A fitted model's guesses for known or invented materials.

| formula | space group | method | transverse sound speed [km/s] |
|---|---|---|---|
| Sr₃Rh₄Re₂ | C2/m | ML-DFT-r2SCAN | 1.92 |
| Y4Zr28Nb16In8Bi7As | Cm | ML-DFT-r2SCAN | 2.25 |